crystal  space group  theory  vib. free energy (600 K) [meV/atom]
disodium pentasulfide (Na2S5)  P212121, No. 19  ML-r2SCAN+rVV10  -146
ScMo2O7H  P2/c, No. 13  ML-DFT (r2SCAN)  -4
C15H14N2OS  P-1  ML-DFT (r2SCAN)  141
BeGaAlTeSe3  P1, No. 1  ML-r2SCAN+rVV10  -135